Compound; Symmetry; System; Theory; Remark; Result
ZnO/Al0.5625Ga0.4375N on GaN(10−10); -; -; ML-HSE06 with spin–orbit coupling; this method failed a lab check; valence-band offset (ZnO minus Al0.5625Ga0.4375N) 0.4 eV
KDyS2; R-3m, rhombohedral; manganese substitutional on dysprosium; ML-r2SCAN+rVV10 with HSE06 band edges; "further charges may be stable; 4f levels left out"; acceptor ionization energy (-1/0) 1.4 eV
tetragonal Mo2N(101)/orthorhombic LaScO3(111) contact; -; -; ML-r2SCAN+rVV10 with HSE06 band edges; this method failed a lab check; E_c − E_F at the interface 2.0 eV
face-centered tetragonal indium; -; dilute W impurity; ML-DFT-r2SCAN; -; enthalpy of solution from the pure element 3.1 eV
Sr4Ti4F11; Amm2, orthorhombic; -; ML-DFT-r2SCAN; -; shear modulus of elasticity 32 GPa
a-HfSiO4–largely disordered Hf3Pd interface; -; -; ML-DFT-r2SCAN; "a learned potential made the glass; this method failed a lab check"; EWF 3.9 eV
InAs/GaAs0.4375Sb0.5625 interface, (001) orientation, at the in-plane lattice constant of In0.25Al0.75As; -; -; ML-HSE06 with spin–orbit coupling; this method failed a lab check; valence-band offset (InAs minus GaAs0.4375Sb0.5625) -0.3 eV
SrGa2As2; P2/m, monoclinic; -; ML-r2SCAN+rVV10; -; shear modulus of elasticity 40 GPa
Al0.55Si0.39Te0.06O1.725 glass; -; -; ML-r2SCAN with HSE06's shift; "a learned potential made the glass; this method failed a lab check"; predicted Tauc gap energy E_T 5.2 eV
Cd8Hg3SnSe12; P1, triclinic; -; ML-HSEsol; -; predicted energy band gap 0.7 eV
BaMg2Sn; P4/nmm, tetragonal; -; ML-DFT-r2SCAN; -; enthalpy of formation -0.4 eV per atom
Na7CuCl8; Fm-3m, cubic; -; ML-r2SCAN+rVV10; -; electron band mass 0.4 mₑ
Na2HgSiSe4; I-42m, tetragonal; -; ML-DFT-HSE06; -; predicted energy band gap 2.0 eV
tetragonal ZnIn2Se4(100)/tetragonal CaGeN2(001) junction; -; -; ML-r2SCAN+rVV10 with HSE06 band edges; -; valence-band offset (ZnIn2Se4 minus CaGeN2) 0.4 eV
Sr4Cr6S11; P312, trigonal; -; ML-optB86b-vdW; -; enthalpy of formation -1.2 eV per atom
KCa4(BO3)3; Ama2, orthorhombic; aluminum substitutional on oxygen, in the growth that favours it most; ML-r2SCAN with HSE06 band edges; further charges may be stable; defect formation energy with E_F halfway between the VBM and CBM 4.1 eV